Surrogate-model predictions

| Formula | Functional | Remark | W_sep [J m-2] |
|---|---|---|---|
| cubic YPt3(111) grown on orthorhombic CsS(010) | estimated r²SCAN+rVV10 | this method failed a lab check: work of separation | 1.34 |
| hexagonal ZrTe(10-11) grown on orthorhombic SrSn(010) | estimated r²SCAN+rVV10 | - | 1.37 |